Approximate values from a learned model:

Task: estimate the ML-r2SCANh result for Cs₅Se₂I (I4/mcm).
Answer: formation enthalpy -1.41 eV/atom